Compound  Functional  Schottky barrier Φn [eV]
Bi (0001)/β-NaFeO2-structured LiGaO₂ (100)  ML-r²SCAN+rVV10 with HSE06 band edges  1.79
Os(0001) on AlN(10−10) (wurtzite structure)  ML-r²SCAN+rVV10 with HSE06 band edges  3.28